Properties predicted by machine learning for materials that may not exist.

When the GaAs0.1875Sb0.8125/Cd0.6875Mg0.3125S0.875Se0.125 interface, (001) orientation, at the in-plane lattice constant of Zn0.375Cd0.625Se is calculated with ML-HSE06 + spin-orbit coupling (remark: this method failed a lab check), the hole barrier from the first layer into the second is 2.11 eV.

When the In0.375Ga0.625As0.8125Sb0.1875/In0.5Al0.5As interface, (001) orientation, at the in-plane lattice constant of InP is calculated with ML-HSE06 + spin-orbit coupling (remark: this method failed a lab check), the hole barrier from the first layer into the second is 0.50 eV.